Predictions of a model fitted to DFT for possibly hypothetical materials

Formula; Method; Remark; Φ_Bn [eV]
InTe(100)/monoclinic ZrO2(11-1) stack; ML-r2SCAN+rVV10 with HSE06 band edges; this method failed a lab check; 1.62
Ir(100)/CoCr2O4(100) stack; ML-r2SCAN+rVV10 with HSE06 band edges; this method failed a lab check; 1.94
Fm-3m ThSe(100) on Fd-3m Si(111); ML-r2SCAN+rVV10 with HSE06 band edges; this method failed a lab check; 0.61
TaAs(103)/MgAl2Se4(0001) stack; ML-r2SCAN+rVV10 with HSE06 band edges; this method failed a lab check; 1.17
Fe(110)/cubic C(111) stack; ML-r2SCAN+rVV10 with HSE06 band edges; this method failed a lab check; 4.33
bcc W(110)/TlAsS2(001) stack; ML-r2SCAN+rVV10 with HSE06 band edges; this method failed a lab check; 1.24
P4/mbm Hf3Ge2(111) on P63mc CdS(10-10); ML-r2SCAN+rVV10 with HSE06 band edges; this method failed a lab check; 0.06
Mg(10-11)/KH(100) stack; ML-r2SCAN+rVV10 with HSE06 band edges; this method failed a lab check; 1.16